RbTmO$_2$(10$\bar{1}$4) (R$\bar{3}$m)/Zr$_3$Al$_3$C$_5$(0001) (P6$_3$/mmc) interface
functional: ML-r2SCAN+rVV10
remark: this method failed a lab check
work per unit area to separate the interface into two free surfaces: 1.39 J m-2

Im-3m Li(110) on Pnma Ca2Ge(001)
functional: ML-r2SCAN+rVV10
remark: this method failed a lab check
work per unit area to separate the interface into two free surfaces: 1.00 J m-2

CaTe(100) (Fm$\bar{3}$m)/ScN(100) (Fm$\bar{3}$m) interface
functional: ML-r2SCAN+rVV10
remark: this method failed a lab check
work per unit area to separate the interface into two free surfaces: 0.45 J m-2

Fm-3m LiF(100) on F-43m BeS(110)
functional: ML-r2SCAN+rVV10
remark: this method failed a lab check
work per unit area to separate the interface into two free surfaces: 0.29 J m-2

As$_2$Te$_3$(001) (C2/m)/Nb$_2$C(011) (Pnma) interface
functional: ML-r2SCAN+rVV10
remark: this method failed a lab check
work per unit area to separate the interface into two free surfaces: 2.67 J m-2

Fm-3m Pd(100) on Cm ScAl3N4(010) [wurtzite (11-20)]
functional: ML-r2SCAN+rVV10
remark: this method failed a lab check
work per unit area to separate the interface into two free surfaces: 2.32 J m-2

TiSb$_2$(110) (I4/mcm)/PtSi(011) (Pnma) interface, coincidence cell 2
functional: ML-r2SCAN+rVV10
remark: this method failed a lab check
work per unit area to separate the interface into two free surfaces: 1.98 J m-2

HfSi$_2$(001) (Cmcm)/NdS(100) (Fm$\bar{3}$m) interface
functional: ML-r2SCAN+rVV10
remark: this method failed a lab check
work per unit area to separate the interface into two free surfaces: 1.47 J m-2

Ge$_2$ON$_2$(110) (Cmc2$_1$)/BaSiN$_2$(010) (Cmce) interface
functional: ML-r2SCAN+rVV10
remark: this method failed a lab check
work per unit area to separate the interface into two free surfaces: 1.19 J m-2

ZnO(11$\bar{2}$0) (P6$_3$mc)/MgAl$_2$O$_4$(100) (Fd$\bar{3}$m) interface
functional: ML-r2SCAN+rVV10
remark: this method failed a lab check
work per unit area to separate the interface into two free surfaces: 2.83 J m-2

SrMg$_2$Bi$_2$(10$\bar{1}$1) (P$\bar{3}$m1)/ScN(100) (Fm$\bar{3}$m) interface
functional: ML-r2SCAN+rVV10
remark: this method failed a lab check
work per unit area to separate the interface into two free surfaces: 0.71 J m-2

P6/mmm LaGa2(0001) on P-3m1 Ni2In3(10-10)
functional: ML-r2SCAN+rVV10
remark: this method failed a lab check
work per unit area to separate the interface into two free surfaces: 2.59 J m-2

I4/mcm Mo5Si3(110) on I4/mmm Gd2BiO2(103)
functional: ML-r2SCAN+rVV10
remark: this method failed a lab check
work per unit area to separate the interface into two free surfaces: 1.94 J m-2

YNiBi(110) (F$\bar{4}$3m)/HoS(100) (Fm$\bar{3}$m) interface
functional: ML-r2SCAN+rVV10
remark: this method failed a lab check
work per unit area to separate the interface into two free surfaces: 1.36 J m-2

Fm-3m SrF2(110) on I-42d CuInTe2(110)
functional: ML-r2SCAN+rVV10
remark: this method failed a lab check
work per unit area to separate the interface into two free surfaces: 0.48 J m-2

LaPt$_2$(110) (Fd$\bar{3}$m)/Hf$_3$Al$_3$C$_5$(0001) (P6$_3$/mmc) interface
functional: ML-r2SCAN+rVV10
remark: this method failed a lab check
work per unit area to separate the interface into two free surfaces: 3.00 J m-2

AlPO$_4$(10$\bar{1}$0) (P3$_1$21)/RbLuO$_2$(10$\bar{1}$4) (R$\bar{3}$m) interface, coincidence cell 3
functional: ML-r2SCAN+rVV10
remark: this method failed a lab check
work per unit area to separate the interface into two free surfaces: 0.82 J m-2

Fm-3m LiBr(110) on Ama2 Sr2SnS4(010)
functional: ML-r2SCAN+rVV10
remark: this method failed a lab check
work per unit area to separate the interface into two free surfaces: 0.57 J m-2

NaCl(110) (Fm$\bar{3}$m)/RuP$_2$(010) (Pnnm) interface
functional: ML-r2SCAN+rVV10
remark: this method failed a lab check
work per unit area to separate the interface into two free surfaces: 0.36 J m-2

CdS(10$\bar{1}$0) (P6$_3$mc)/Cu(100) (Fm$\bar{3}$m) interface
functional: ML-r2SCAN+rVV10
remark: this method failed a lab check
work per unit area to separate the interface into two free surfaces: 1.44 J m-2

NaI(100) (Fm$\bar{3}$m)/Ga$_7$Te$_{10}$(01$\bar{1}$2) (R32) interface
functional: ML-r2SCAN+rVV10
remark: this method failed a lab check
work per unit area to separate the interface into two free surfaces: 0.25 J m-2

Ag$_2$F(10$\bar{1}$0) (P$\bar{3}$m1)/GdGaO$_3$(001) (Pnma) interface
functional: ML-r2SCAN+rVV10
remark: this method failed a lab check
work per unit area to separate the interface into two free surfaces: 1.67 J m-2

TiO$_2$(112) (I4$_1$/amd)/BaO(100) (Fm$\bar{3}$m) interface
functional: ML-r2SCAN+rVV10
remark: this method failed a lab check
work per unit area to separate the interface into two free surfaces: 0.50 J m-2

CdSe(100) (F$\bar{4}$3m)/Y$_6$WO$_{12}$(01$\bar{1}$2) (R$\bar{3}$) interface
functional: ML-r2SCAN+rVV10
remark: this method failed a lab check
work per unit area to separate the interface into two free surfaces: 1.09 J m-2

MoB$_2$(01$\bar{1}$2) (R$\bar{3}$m)/BiVO$_4$(010) (C2/c) interface
functional: ML-r2SCAN+rVV10
remark: this method failed a lab check
work per unit area to separate the interface into two free surfaces: 1.98 J m-2

P-62m Pd2Si(10-10) on F-43m GaSb(110)
functional: ML-r2SCAN+rVV10
remark: this method failed a lab check
work per unit area to separate the interface into two free surfaces: 1.58 J m-2

Nb$_3$Sn(100) (Pm$\bar{3}$n)/InN(0001)A (P6$_3$mc) interface
functional: ML-r2SCAN+rVV10
remark: this method failed a lab check
work per unit area to separate the interface into two free surfaces: 3.92 J m-2

CaSnO$_3$(0001) (R$\bar{3}$)/Ti$_2$GaC(0001) (P6$_3$/mmc) interface
functional: ML-r2SCAN+rVV10
remark: this method failed a lab check
work per unit area to separate the interface into two free surfaces: 2.79 J m-2

La(111) (Fm$\bar{3}$m)/TiO$_2$(100) (P4$_2$/mnm) interface
functional: ML-r2SCAN+rVV10
remark: this method failed a lab check
work per unit area to separate the interface into two free surfaces: 2.34 J m-2

RbO(001) (Immm)/ZnSe(111)A (F$\bar{4}$3m) interface, coincidence cell 2
functional: ML-r2SCAN+rVV10
remark: this method failed a lab check
work per unit area to separate the interface into two free surfaces: 0.27 J m-2

GaN(0001)B (P6$_3$mc)/ScAl$_3$N$_4$(010) (Cm) [wurtzite (11-20)] interface
functional: ML-r2SCAN+rVV10
remark: this method failed a lab check
work per unit area to separate the interface into two free surfaces: 3.95 J m-2

LaAlO$_3$(11$\bar{2}$0) (R$\bar{3}$c)/CdS(110) (F$\bar{4}$3m) interface
functional: ML-r2SCAN+rVV10
remark: this method failed a lab check
work per unit area to separate the interface into two free surfaces: 0.87 J m-2